Calculated results with some random noise added

approximate HSE06 gives the Al_Hf substitutional defect adjacent to substitutional Sc on the Hf site in monoclinic HfO2 (remark: the host may rearrange around Al_Hf–Sc_Hf(0)) a thermodynamic charge transition level (0/-2) from the valence band of 1.91 eV. approximate HSE06 gives C on O's site next to Y on Hf's site in Hf0.5Zr0.5O2 in hafnia's polar orthorhombic form, with Hf and Zr in alternate (001) planes a binding energy of the -1 complex of 0.14 eV. approximate HSE06 predicts that one Cl atom in place of a host C atom immediately neighbouring Sc on the Si sublattice in 4H-SiC [P63mc] has a transition level above valence band (-1/-2) of 2.54 eV.